Neural-network predictions for materials that may not exist (not calculations).

ML-HSE06 run on GeB4O7 (space group Cmcm) finished: electronic permittivity = 3.40
ML-HSE06 run on La₂TeS₂ (space group Cc) finished: electronic permittivity = 7.36